Q: What does ML-r²SCAN give for HfCdBaTe$_4$ [Ama2]?
A: The electronic permittivity by r2SCAN is 6.61.

Q: What does ML-HSE06, on the structure from r2SCAN+U give for V$_{12}$TlRb$_2$O$_{24}$ [P$\bar{1}$]?
A: The electronic permittivity is 5.18.

Task: estimate the ML-r²SCAN result for Cd2Al2S5 [Ibam].
Answer: electronic permittivity by r2SCAN 4.84

Q: What does ML-HSE give for LiSr2ReN4 [P21/m]?
A: The electronic permittivity is 4.72.

Task: estimate the ML-r²SCAN result for Cs3RbPAt2Au [P21/m].
Answer: electronic permittivity by r2SCAN 4.09

Task: estimate the ML-r2SCAN and r2SCAN+rVV10 result for Sc$_2$SbS$_5$ [Imm2].
Answer: electronic permittivity 8.1

Task: estimate the ML-r2SCANh result for C$_{13}$H$_{22}$O$_4$ [P$\bar{1}$].
Answer: electronic permittivity 2.38

Task: estimate the ML-HSE result for CuGeSiO$_5$ [P2$_1$/m].
Answer: electronic permittivity 2.93

Q: What does ML-HSE give for Lu$_4$Y$_2$Sr$_2$BaO$_{12}$ [P4$_2$/nnm]?
A: The electronic permittivity is 3.71.

Q: What does ML-r²SCAN give for PtAgPS$_2$ [Cmc2$_1$]?
A: The electronic permittivity by r2SCAN is 14.4.

Task: estimate the ML-r2SCAN+U and HSE06 result for TaFeO$_4$ [P2$_1$/c].
Answer: electronic permittivity 5.46

Task: estimate the ML-HSE result for Nb$_4$Na$_2$Te$_{11}$ [R$\bar{3}$c].
Answer: electronic permittivity 15.0

Task: estimate the ML-HSE result for Ni$_8$La$_2$Sr$_4$O$_{19}$ [C2].
Answer: electronic permittivity 5.56

Q: What does ML-r2SCANh give for Sr9SmTeClO24 [C2/m]?
A: The electronic permittivity is 3.14.

Task: estimate the ML-HSE result for Hf$_2$PdNaI$_{11}$ [C2/m].
Answer: electronic permittivity 4.86

Q: What does ML-r2SCAN+U and HSE06 give for TaFeZnO$_5$ [C2/c]?
A: The electronic permittivity is 4.37.

Q: What does ML-r²SCAN give for MnAlBO4 [Pnma]?
A: The electronic permittivity by r2SCAN is 3.29.

Task: estimate the ML-r²SCAN result for Y2Sc2TiO8 [C2/m].
Answer: electronic permittivity 4.30

Task: estimate the ML-r²SCAN result for SrSi$_4$As$_2$PbO$_{13}$ [Cm].
Answer: electronic permittivity 2.99

Task: estimate the ML-r²SCAN result for Bi$_7$Zn$_{14}$Li$_5$As$_8$O$_{43}$ [R3m].
Answer: electronic permittivity 4.14

Q: What does ML-r²SCAN give for SrHgPbF6 [P-1]?
A: The electronic permittivity by r2SCAN is 2.93.

Task: estimate the ML-r2SCAN+U and HSE06 result for MnKRb$_2$F$_6$ [I4/mmm].
Answer: electronic permittivity 2.10

Q: What does ML-r2SCAN and HSE06 give for K3NaO(NO2)2 [Immm]?
A: The electronic permittivity is 2.35.

Task: estimate the ML-r²SCAN result for ScAgSrSe$_3$ [P6$_3$/m].
Answer: electronic permittivity by r2SCAN 7.47

Task: estimate the ML-r2SCANh result for diaboleite (Pb$_2$CuO$_4$H$_4$Cl$_2$).
Answer: electronic permittivity 3.69

Q: What does ML-r2SCAN and r2SCAN+rVV10 give for Y2MgSe4 [Fd-3m]?
A: The electronic permittivity is 5.67.

Q: What does ML-HSE06, on the structure from r2SCAN+U give for AlVMoO6 [P42nm]?
A: The electronic permittivity is 6.25.

Task: estimate the ML-r2SCAN+U and HSE06 result for FeZn$_3$B$_6$O$_{13}$ [Cm].
Answer: electronic permittivity 3.13

Task: estimate the ML-r²SCAN result for Rb$_2$CdSe$_2$O$_6$ [R$\bar{3}$m].
Answer: electronic permittivity by r2SCAN 3.03

Task: estimate the ML-r²SCAN result for WHf$_{15}$O$_{32}$ [P1].
Answer: electronic permittivity 4.74

Q: What does ML-r2SCAN and r2SCAN+rVV10 give for Mg2TeS [P3m1]?
A: The electronic permittivity is 4.50.

Task: estimate the ML-r²SCAN result for Ho2MgHfO6 [P21/c].
Answer: electronic permittivity by r2SCAN 4.03